Machine-learning estimates, not calculations

## Nb3Pt(100) [Pm-3n] grown on hafnium oxide (010) [Pbca]
ML-r²SCAN+rVV10 results
remark: this method failed a lab check: work of separation
ideal work of separation (W_sep): 2.84 J/m^2

## lanthanum(111) [Fm-3m] grown on LaPt2(111) [Fd-3m]
ML-r²SCAN+rVV10 results
ideal work of separation (W_sep): 2.57 J/m^2

## Pm-3m ScPd3(111) on Pm-3m Pd3Sn(100)
ML-r²SCAN+rVV10 results
ideal work of separation (W_sep): 3.41 J/m^2

## magnesium stannide (110) [Fm-3m] grown on titanium nickel tin (110) [F-43m]
ML-r²SCAN+rVV10 results
ideal work of separation (W_sep): 1.9 J/m^2

## indium(101) [I4/mmm] grown on phosphorus pentoxide (100) [Pnma]
ML-r²SCAN+rVV10 results
remark: this method failed a lab check: work of separation
ideal work of separation (W_sep): 0.22 J/m^2

## film of scandium(0001) on Sr-terminated strontium stannate (010)
ML-r²SCAN+rVV10 results
remark: this method failed a lab check: a work of adhesion's change between two substrates
separation work: 1.75 J/m^2

## Ag2ZnSiO4(010) [Pc] grown on zinc fluoride (101) [P42/mnm]
ML-r²SCAN+rVV10 results
ideal work of separation (W_sep): 0.84 J/m^2

## lanthanum oxytelluride (101) [I4/mmm] grown on neodymium oxyselenide (0001) [P-3m1]
ML-r²SCAN+rVV10 results
ideal work of separation (W_sep): 0.86 J/m^2